1. trigonal AgBiF6Ni [P-31c, #163], at 300 kelvin: ML-r2SCAN+U isotopically pure lattice thermal conductivity 1.1 W/(m K)